Surrogate-model predictions

cubic LaPd3 (110)/hexagonal NbN (10-10) by ML-predicted r²SCAN+rVV10 => work of separation per unit area 2.3 J m-2
R-3m NaLuS2(10-14) on Fd-3m MgAl2O4(100) by ML-predicted r²SCAN+rVV10 => work of separation per unit area 1.5 J m-2
P4/mbm Hf3Si2(100) on P2/c ScTaO4(010) by ML-predicted r²SCAN+rVV10 (remark: this method failed a lab check: work of separation) => work of separation per unit area 2 J m-2
Fm-3m PbTe(100) on Pmn21 Te2SO7(010) by ML-predicted r²SCAN+rVV10 => work of separation per unit area 0.2 J m-2
hexagonal Pt2B (10-10)/hexagonal NbSe2 (0001) by ML-predicted r²SCAN+rVV10 => work of separation per unit area 1.2 J m-2
hexagonal Pr (0001)/rhombohedral Ba3P2O8 (0001) by ML-predicted r²SCAN+rVV10 (remark: this method failed a lab check: work of separation) => work of separation per unit area 0.5 J m-2
tetragonal CuInSe2 (110)/tetragonal ZnSnP2 (110) by ML-predicted r²SCAN+rVV10 => work of separation per unit area 1.5 J m-2
cubic Ta (110)/cubic PdGa (100) by ML-predicted r²SCAN+rVV10 => work of separation per unit area 3.7 J m-2
I4/mmm HfH2(101) on Fm-3m Cu(100) by ML-predicted r²SCAN+rVV10 => work of separation per unit area 2.5 J m-2
Pm-3m ZrRh3(100) on P42/m PdS(001) by ML-predicted r²SCAN+rVV10 (remark: this method failed a lab check: work of separation) => work of separation per unit area 3.2 J m-2
tetragonal BiOCl (001)/trigonal CaMg2Sb2 (0001) by ML-predicted r²SCAN+rVV10 => work of separation per unit area 0.5 J m-2
cubic YRh2 (111)/tetragonal GeO2 (101) by ML-predicted r²SCAN+rVV10 (remark: this method failed a lab check: work of separation) => work of separation per unit area 3.2 J m-2